Within ML-HSE06 + SOC, the In$_{0.125}$Al$_{0.6875}$Ga$_{0.1875}$As$_{0.5625}$P$_{0.4375}$/InP heterojunction grown on GaAs(001) (remark: this method failed a lab check) is found to have an E$_v$(In$_{0.125}$Al$_{0.6875}$Ga$_{0.1875}$As$_{0.5625}$P$_{0.4375}$) - E$_v$(InP) of -0.23 eV.
Within ML-HSE06 + SOC, the AlSb$_{0.4375}$As$_{0.5625}$/InP heterojunction grown on In$_{0.875}$Ga$_{0.125}$As(110) (remark: this method failed a lab check) is found to have an E$_v$(AlAs$_{0.5625}$Sb$_{0.4375}$) - E$_v$(InP) of 0.35 eV.
Within ML-HSE06 + SOC, the Cd$_{0.625}$Zn$_{0.375}$Se/In$_{0.5625}$Al$_{0.125}$Ga$_{0.3125}$As heterojunction grown on Zn$_{0.625}$Cd$_{0.375}$Se(001) (remark: this method failed a lab check) is found to have an E$_v$(Zn$_{0.375}$Cd$_{0.625}$Se) - E$_v$(In$_{0.5625}$Al$_{0.125}$Ga$_{0.3125}$As) of -0.77 eV.
Within ML-HSE06 + SOC, the In$_{0.125}$Al$_{0.125}$Ga$_{0.75}$As$_{0.375}$P$_{0.625}$/InSb$_{0.6875}$P$_{0.3125}$ heterojunction grown on GaAs(001) (remark: this method failed a lab check) is found to have an E$_v$(In$_{0.125}$Al$_{0.125}$Ga$_{0.75}$As$_{0.375}$P$_{0.625}$) - E$_v$(InP$_{0.3125}$Sb$_{0.6875}$) of -1.33 eV.
Within ML-HSE06 + SOC, the Ge$_{0.9375}$Si$_{0.0625}$/Ge$_{0.46875}$Si$_{0.53125}$ heterojunction grown on Si$_{0.75}$Ge$_{0.25}$(001) (remark: this method failed a lab check) is found to have an E$_v$(Si$_{0.0625}$Ge$_{0.9375}$) - E$_v$(Si$_{0.53125}$Ge$_{0.46875}$) of 0.50 eV.
In0.8125Ga0.1875As/In0.3125Al0.6875As on GaSb(001) was studied in ML-HSE06 + SOC (remark: this method failed a lab check), where its E$_v$(In$_{0.8125}$Ga$_{0.1875}$As) - E$_v$(In$_{0.3125}$Al$_{0.6875}$As) equals 0.15 eV.
Within ML-HSE06 + SOC, the CdTe/Cd$_{0.875}$Mg$_{0.125}$Se$_{0.25}$Te$_{0.75}$ heterojunction grown on MgSe$_{0.3125}$Te$_{0.6875}$(001) (remark: this method failed a lab check) is found to have an E$_v$(CdTe) - E$_v$(Cd$_{0.875}$Mg$_{0.125}$Se$_{0.25}$Te$_{0.75}$) of 0.25 eV.
the MgSe/AlSb$_{0.4375}$As$_{0.5625}$ heterojunction grown on GaAs(001) was studied in ML-HSE06 + SOC (remark: this method failed a lab check), where its E$_v$(MgSe) - E$_v$(AlAs$_{0.5625}$Sb$_{0.4375}$) equals -2.13 eV.